Output of a DFT surrogate for possibly hypothetical materials (not calculations):

Formula & Symmetry & Theory & Photon energy hν at the 1 per micron onset of direct absorption [eV] \\
\hline
Na$_2$ReO(Bi$_2$O$_7$) & P2$_1$/c, #14 & ML-r2SCAN+U shifted to the HSE06 gap & 2.14 \\